Surrogate-model predictions

crystal  functional  remark  work of separation W_sep [J/m²]
P-62m TaN(10-10)/P4/mmm TiAlN2(001) [rock salt (100)] stack  estimated r2SCAN+rVV10  -  4
Sn-terminated SrSnO3(010)–Os(0001) interface  estimated r2SCAN+rVV10  this method failed a lab check: a work of adhesion's change between two substrates  2.4